About these data: all values are estimated by a machine-learned model of the named method and are neither calculated nor measured. Some random noise has been added.

Estimated r2SCAN+rVV10 predicts the work of adhesion (energy per area to part the interface into relaxed surfaces, leaving the impurity where the energy is lower) for Pt-ended PtCoO2(0001) (delafossite structure) coated with Os(0001), with 8.3 atoms of P per square nanometre at the boundary (remark: this method has passed no lab check, and failed one on pairs that react) to be about 3.7 J/m2.
As for the Ag(111)-on-N-ended ε-Fe2N-type Ta2N(-12-11) interface carrying 1.1e15 atoms/cm² of P (remark: this method has passed no lab check, and failed one on pairs that react), the film-substrate work of separation (including relaxation, with the impurity remaining on the surface where it is more stable) with estimated r2SCAN+rVV10 comes out at 1.1 J/m².
This section concerns the interface between Cr(110) and La2O3(0001) (A-type sesquioxide structure) containing 4.7e14 Cl atoms per square centimetre (remark: this method failed a lab check: a work of adhesion's change between two substrates), whose work of separation after relaxation in estimated r2SCAN+rVV10 is 0.7 J/m².
Going by estimated r2SCAN, the relaxed work of separation for the Nb(110)/baddeleyite-type HfO2(-111) interface after the addition of B at a coverage of 1/4 ML (remark: not checked against measurements) should be 1.33 J/m2.
At the estimated r2SCAN+rVV10 level, the relaxed adhesion energy (work per area to split the interface, minimized over which surface keeps the impurity) for Au(111) on YOF(0001) (rhombohedral oxyfluoride structure) with F at 4.0 atoms per nm² trapped beneath the film (remark: this method failed a lab check: a work of adhesion's change between two substrates) is 0.9 J/m².
Going by estimated r2SCAN, the work of adhesion (energy per area to part the interface into relaxed surfaces, leaving the impurity where the energy is lower) for the Cr(110)/TiB(101) (FeB structure) boundary decorated with Cl at a dose of 1.3e15 cm^-2 (remark: not checked against measurements) should be about 1.87 J/m2.
For the Mo(110)/BaO-ended cubic perovskite-type BaTiO3(001) interface after the addition of Mn at a dose of 4.7e14 cm^-2 (remark: this method failed a lab check: a work of adhesion's change between two substrates), the interfacial work of separation at the estimated r2SCAN+rVV10 level of theory is 1.97 J/m2.
For a film of CuPd(110) on anti-anatase-type Mo2N(001) with 13.9 atoms of H per square nanometre at the interface (remark: not checked against measurements), the relaxed work of adhesion expected from estimated r2SCAN is about 1.7 J/m2.
Here the relaxed film-substrate work of separation for the Mg(0001)/Ti-ended Ti2AlN(0001) (211 MAX structure) stack with 0.17 ML of B between the layers (remark: not checked against measurements) is given by estimated r2SCAN as 2.84 J/m².
